Every entry in this file is a machine-learned estimate of what the listed functional would return, not a calculated or measured result. Some random noise has been added.

What does surrogate r2SCAN give for the relaxed adhesion energy (work per area to split the interface, minimized over which surface keeps the impurity) of RuAl(110) on MoB(112) (α-MoB structure) with 2.6 atoms of O per square nanometre where the two meet (remark: not checked against measurements)? 3.2 J/m².
If you need the neutral complex binding energy for the nearest-neighbour pair of substitutional N on the Ge site and an extra Co atom between lattice sites in SiGe, ordered as zinc blende (the real alloy is random), surrogate HSE06 gives 1.62 eV.
For substitutional Li as a nearest neighbour of substitutional Mg in silicon, the pair binding energy (neutral charge states, negative if unbound) expected from surrogate HSE06 is 2.5 eV.
We report the surrogate HSE06 defect-pair binding energy (all species neutral, positive for attraction) for an extra Co atom between lattice sites in the first coordination shell of the Li interstitial in SiGe (F-43m) as 0.65 eV.
Estimated impurity-modified work of separation for W(110) on molybdenum disilicide-type WSi2(101) with an amount of F equivalent to 0.68 ML where the two meet (remark: this method has passed no lab check, and failed one on pairs that react) (surrogate r2SCAN+rVV10): 0.87 J/m2.
We consider Si (Fd-3m) containing the La-on-Si substitution and interstitial Pt as nearest neighbours, for which the surrogate HSE06 binding energy (drop in energy from two distant neutral defects to one neutral pair) is about 2.6 eV.
Going by surrogate HSE06, the neutral-pair binding energy for the Pd-on-In substitution with the P vacancy as its nearest neighbour in zinc-blende InP should be 0.8 eV.
Modelling the amorphous Dy0.6Hf0.4O1.7/SiGe3(001) heterointerface hosting the As-on-Si substitution (remark: an idealized interface; a learned potential made the glass) with surrogate r2SCAN, one finds that the segregation energy (negative when the best interface site is more stable than a site inside the semiconductor) is -0.9 eV.
In the surrogate r2SCAN description of Y5Sn3 on Si(001) with an extra O atom between lattice sites at the interface (remark: an idealized interface), the interface segregation energy is -0.4 eV.
Checked the surrogate r2SCAN best-site segregation energy for an interface between amorphous In0.8Nb0.2O1.7 and Si(001) containing a substitutional In atom (remark: an idealized interface; a learned potential made the glass) and got -0.74 eV.
The short answer is that the surrogate r2SCAN interfacial segregation energy (energy at the preferred interface site, taking the semiconductor interior as zero) for an extra vanadium atom between lattice sites where V3Si meets Ge(001) (remark: an idealized interface) is -3.1 eV.
Within the surrogate r2SCAN approximation, the bulk-to-interface segregation energy for the Co_i defect at the plane of contact between ScPd2Ga and Ge(001) (remark: an idealized interface) takes the value about -2.1 eV.
In the surrogate r2SCAN description of one Al atom in place of a host Si atom placed at the WSi2-on-Si(001) interface (remark: an idealized interface), the interfacial segregation energy is -1.5 eV.
According to surrogate r2SCAN+rVV10, the relaxed separation work (lower of the values for leaving the impurity on the film or on the substrate) for the interface between Ir(111) and Fe2P-type Pd2Si(0001) containing B at 12.0 atoms per nm² (remark: this method has passed no lab check, and failed one on pairs that react) equals about 3.2 J/m2.
According to surrogate r2SCAN, the interfacial segregation energy for a substitutional Se atom at the boundary between Si(001) and a film of ScIn3 (remark: an idealized interface) equals about -2.7 eV.
Estimated total association energy (energy released when the vacancy and all dopants come together, all species neutral) for a vacancy whose nearest neighbours include two In and two Te in Ge (surrogate HSE06): 6.1 eV.
The predicted binding energy (cost of moving the two defects far apart, all species neutral) for a complex of the Nb_i defect and Ba on a host lattice site at nearest-neighbour separation in Ge, using surrogate HSE06, is about 2.50 eV.
